These calculated values have been blurred a little, so none is exact.

For a system consisting of the ML MoSi2N4/AuIn2 (111) interface (remark: this method failed a lab check: a barrier's change between two contacts, against spectra), the approximate r2SCAN+rVV10 with HSE06 band edges electron barrier is about 0.18 eV.
Within the approximate r²SCAN approximation, the activation energy of diffusion for migration of the Ru_Ta–V_Ta pair in bcc Ta takes the value 4.7 eV.
Applied to the Si-on-Si0.75Ge0.25(001) heterojunction with Ga incorporated on an interfacial Ge or Si lattice site (1.66×10¹⁴/cm²) (remark: the alloy is an ordered stand-in), approximate r²SCAN gives the segregation energy (from the interior of Si0.75Ge0.25) as about 0.03 eV.
Evaluating the binding energy (positive if they attract) (B_Ge(-1) + N_Ge(0) → B_Ge–N_Ge(-1)) for a pair made of a substitutional N impurity and a substitutional B impurity in diamond-cubic Ge with approximate HSE06 gives 0.29 eV.
The short answer is that the approximate HSE06 metastable transition level below conduction band (0/-1) for a pair made of Mg at the Zr position and Ge at the Zr position in monoclinic ZrO2 (P2_1/c, no. 14) (remark: the host may rearrange around Ge_Zr–Mg_Zr(0)) is 3.53 eV.
Method: approximate r²SCAN; property: upper bound on the migration barrier (in all three dimensions); structure: interstitial Co diffusion in corundum Al2O3 (charge state +3) (remark: At the highest saddle the closed shell isn't the lowest electronic state; If the spin changes on the way, to 4 unpaired electrons, the barrier in r2SCAN in the smaller cell could be as low as 4.15 eV; If the spin changes on the way, to 2 unpaired electrons, the barrier in r2SCAN could be as low as 3.87 eV; If the spin changes on the way, to 2 unpaired electrons, the barrier in HSE06 could be as low as 3.60 eV); value: 5.07 eV.
For the Ga0.0625In0.9375As/AlSb0.8125As0.1875 heterojunction on a (001) InAs substrate, approximate HSE06+SOC gives the electron barrier from the first layer into the second as about 1.4 eV.
According to approximate r²SCAN, the segregation energy (from the interior of Ge) for substitutional P on Ge or Si sites at the Si0.5Ge0.5/Ge(001) interface (1.55×10¹⁴/cm²) (remark: the alloy is an ordered stand-in) equals -0.27 eV.
We consider a pair made of Be at the Ga position and Be at the Ga position in β-Ga2O3 (C2/m, no. 12), for which the approximate PBE0 binding energy (positive if they attract) (Be_Ga(0) + Be_Ga(0) → Be_Ga–Be_Ga(0)) is -0.16 eV.
We report the approximate r²SCAN segregation energy (from the interior of GaAs) for interstitial Cu at the In0.5Ga0.5P/GaAs(001) interface (0.78×10¹⁴/cm²) as about -0.18 eV.
Note on a substitutional In impurity (Al or Ga site) at the Al0.5Ga0.5As/GaAs(001) interface (1.56×10¹⁴/cm²): shift of the band offsets (Al0.5Ga0.5As less GaAs) with approximate HSE06 is 0.00 eV.
